Rough figures, taken from calculations and perturbed at random.

With exchange and correlation described by approximate HSE06, the pairing energy (positive = bound) for Fermi energy at mid-gap for a nearest-neighbor F<sub>i</sub>–B<sub>Ge</sub> pair in zinc blende Si<sub>0.5</sub>Ge<sub>0.5</sub> (modeled as an ordered alloy) (remark: B_Ge–F_i(0) can rearrange into a lower defect; B_Ge–F_i can rearrange into a lower defect; F_i can rearrange into a lower defect) is about 0.66 eV.
For a nearest-neighbor Na<sub>i</sub>–Ge<sub>Si</sub> pair in diamond cubic elemental silicon (Fd-3m), the pairing energy (positive = bound) for Fermi energy at the valence band edge at the approximate HSE06 level of theory is 0.03 eV.
The value we adopt for the approximate r²SCAN pairing energy (positive = bound) for (N<sub>O</sub>-N<sub>O</sub>)[+] from N<sub>O</sub>[0] + N<sub>O</sub>[+] of a nearest-neighbor N<sub>O</sub>–N<sub>O</sub> pair in orthorhombic hafnium(IV) oxide (Pca2<sub>1</sub>) is about 2.58 eV.
Going by approximate HSE06, the pairing energy (positive = bound) for (V<sub>O</sub>-H<sub>i</sub>)[+] from V<sub>O</sub>[0] + H<sub>i</sub>[+] for a vacancy of O next to interstitial H in β-Ga2O3 (C2/m) (remark: the atom fills the vacancy) should be 0.73 eV.
With approximate r²SCAN, the pairing energy (positive = bound) for (Ge<sub>Si</sub>-F<sub>i</sub>)[-] from Ge<sub>Si</sub>[0] + F<sub>i</sub>[-] for a nearest-neighbor F<sub>i</sub>–Ge<sub>Si</sub> pair in 4H-carborundum is about 0.2 eV.
If you need the pairing energy (positive = bound) for (Al<sub>Ge</sub>-F<sub>O</sub>)[+] from Al<sub>Ge</sub>[0] + F<sub>O</sub>[+] for a nearest-neighbor F<sub>O</sub>–Al<sub>Ge</sub> pair in hexagonal germanium(IV) oxide, approximate HSE06 gives about 0.89 eV.
The short answer is that the approximate HSE06 pairing energy (positive = bound) for Fermi energy at mid-gap for a nearest-neighbor V<sub>O</sub>–Ga<sub>Hf</sub> pair in monoclinic ordered Hf<sub>0.5</sub>Zr<sub>0.5</sub>O<sub>2</sub> (Pc, modeled as an ordered alloy) is about 0.9 eV.
With exchange and correlation described by approximate HSE06, the pairing energy (positive = bound) for (Al<sub>Si</sub>-V<sub>O</sub>)[-] from Al<sub>Si</sub>[-] + V<sub>O</sub>[0] for a nearest-neighbor V<sub>O</sub>–Al<sub>Si</sub> pair in hafnon (hafnium(IV) silicate) is -0.27 eV.
Modelling a nearest-neighbor O<sub>C</sub>–B<sub>C</sub> pair in 4H-carborundum (P6<sub>3</sub>mc) with approximate HSE06, one finds that the pairing energy (positive = bound) for (B<sub>C</sub>-O<sub>C</sub>)[+] from B<sub>C</sub>[-] + O<sub>C</sub>[2+] is 1.36 eV.
With the approximate r²SCAN functional, the pairing energy (positive = bound) for (N<sub>O</sub>-Nb<sub>Zr</sub>)[0] from N<sub>O</sub>[-] + Nb<sub>Zr</sub>[+] for a nearest-neighbor Nb<sub>Zr</sub>–N<sub>O</sub> pair in baddeleyite (zirconium(IV) oxide) works out to about 0.20 eV.
Estimated pairing energy (positive = bound) for (Lu<sub>Hf</sub>-Nb<sub>Hf</sub>)[-] from Lu<sub>Hf</sub>[-] + Nb<sub>Hf</sub>[0] for a nearest-neighbor Nb<sub>Hf</sub>–Lu<sub>Hf</sub> pair in monoclinic hafnium(IV) oxide (P2<sub>1</sub>/c) (approximate PBE0): -0.11 eV.
Approximate HSE06 predicts the pairing energy (positive = bound) for Fermi level at the host's own trapped hole's level for a nearest-neighbor Li<sub>i</sub>–C<sub>O</sub> pair in beta-gallium sesquioxide (remark: C_O–Li_i(+5) may not be converged; the host may rearrange around C_O–Li_i(+5); C_O(+5) may not be converged) to be -1.8 eV.
The table lists the approximate HSE06 pairing energy (positive = bound) for Fermi level at the host's own trapped hole's level for a nearest-neighbor Mg<sub>In</sub>–Hf<sub>In</sub> pair in c-diindium trioxide (remark: the host may rearrange around Mg_In(+1)) as 0.1 eV.
The entry for a nearest-neighbor Ta<sub>Hf</sub>–Al<sub>Zr</sub> pair in monoclinic ordered Hf<sub>0.5</sub>Zr<sub>0.5</sub>O<sub>2</sub> (Pc, modeled as an ordered alloy) (remark: some electrons of Al_Zr–Ta_Hf(-4) may be the host's own; some electrons of Ta_Hf(-3) may be the host's own) records the approximate HSE06 pairing energy (positive = bound) for (Al<sub>Zr</sub>-Ta<sub>Hf</sub>)[4-] from Al<sub>Zr</sub>[-] + Ta<sub>Hf</sub>[3-] as -0.09 eV.
Here the pairing energy (positive = bound) for Fermi energy at the conduction band edge for a nearest-neighbor Ti<sub>Si</sub>–Ge<sub>Si</sub> pair in beta-trisilicon tetranitride (remark: Ge_Si–Ti_Si(-3) has rearranged away from the named sites; some electrons of Ge_Si–Ti_Si(-3) may be the host's own) is given by approximate HSE06 as -0.94 eV.
The pairing energy (positive = bound) for (Ca<sub>Ga</sub>-F<sub>N</sub>)[+] from Ca<sub>Ga</sub>[-] + F<sub>N</sub>[2+] that approximate HSE06 assigns to a nearest-neighbor F<sub>N</sub>–Ca<sub>Ga</sub> pair in α-gallium mononitride is about 1.85 eV.
For a nearest-neighbor Hf<sub>La</sub>–Ge<sub>La</sub> pair in A-type lanthanum sesquioxide (remark: the host may rearrange around Ge_La–Hf_La(-2)), the pairing energy (positive = bound) for (Ge<sub>La</sub>-Hf<sub>La</sub>)[2-] from Ge<sub>La</sub>[3-] + Hf<sub>La</sub>[+] expected from approximate HSE06 is 0.41 eV.
